At the ML-r2SCAN level, Gd3Si5 in contact with β-Ga2O3(-201) shows an interface energy of -3.37 J/m².